Neural-network predictions for materials that may not exist (not calculations):

With ML-DFT (r2SCAN), we obtain for the (001) surface of RuRhSi2 [Cm] a surface energy of 1.77 J/m².

With ML-DFT (r2SCAN), we obtain for ZrAs2S6 [P42/m] (at 300 K) an isotopically pure lattice thermal conductivity of 1.41 W/(m K).

With ML-r2SCAN, from the Fermi surface, we obtain for Ba₂Na₂NbRu₃O₁₂ [Immm] a mean plasma frequency of 2.04 eV.

With ML-hybrid DFT (HSE06), we obtain for ZrSnSe₄ [Cmcm] an electronic permittivity of 9.2.

With ML-r2SCAN+rVV10 with HSE06 band edges, we obtain for Fm-3m YB12(111) on P-6m2 InSe(0001) (remark: this method failed a lab check) an electron barrier of 0.49 eV.

Calculations on Au3W on amorphous SiO2 with ML-DFT (r2SCAN) (remark: a learned potential made the glass; this method failed a lab check) yield an effective work function of 4.57 eV.

Calculations on Y₀.₅₅Hf₀.₃₅Ta₀.₁O₁.₇₇ glass with ML-r2SCAN+rVV10 (remark: a learned potential made the glass) yield a density of 7.10 g/cm³.

With ML-r2SCAN+rVV10 with HSE06 band edges, we obtain for single-layer MoSi₂N₄ supported on Ta (110) (remark: this method failed a lab check) an electron barrier of 0.61 eV.

Calculations on Mn3PdP2 [Pmc21] with ML-DFT (r2SCAN) yield an estimated band gap of 0.00 eV.

With ML-HSE06 + SOC, we obtain for Si0.5Ge0.4375Sn0.0625/Si0.65625Ge0.34375 on In0.125Ga0.875P(001) (remark: this method failed a lab check) a hole barrier from the first layer into the second of 0.32 eV.

With ML-DFT (r2SCAN), we obtain for the neutral V(La) defect in La₂AlRhO₆ [Pmc2₁] (La-rich growth conditions) a defect formation energy of 9.45 eV.

With ML-DFT (r2SCAN), we obtain for Th3Sn3Bi8 [Pmna] a plasma frequency of 3.34 eV.